Calculated results with some random noise added

Within approximate HSE06, P on the N site next to substitutional Sn on the Ga sublattice in wurtzite GaN is found to have a binding energy for all-neutral constituents of 0.29 eV. A nearest-neighbor pair of a Ti atom occupying a Hf site and Sn at a Hf site in monoclinic HfO2 was studied in approximate HSE06, where its binding energy (Fermi level at mid-gap) equals -0.23 eV. Within approximate HSE06, the Si-on-Ga substitution immediately neighbouring Zn at a site normally held by Ga in β-Ga2O3 (space group C2/m) is found to have an association energy for Si_Ga(+1) + Zn_Ga(0) → Si_Ga–Zn_Ga(+1) of 0.36 eV.